Machine-learning estimates for possibly hypothetical materials (not calculations).

Calculations on a neutral Ca vacancy in Ca2Cs2TeO6 in C2/m (Ca-rich) with ML-r²SCAN yield a formation energy of 9.5 eV.
Calculations on a neutral Ge vacancy in Ca4BaGe3 in P4/mmm (Ge-rich) with ML-r²SCAN yield a formation energy of 2.1 eV.
With ML-r²SCAN, we obtain for a neutral N vacancy in tantalum(V) nitride (Ta3N5) in Cmcm (N-rich) a formation energy of 2.9 eV.
With ML-r²SCAN, we obtain for a neutral Mg vacancy in Pt2TiMg3 in Fd-3m (Mg-rich) a formation energy of 2.0 eV.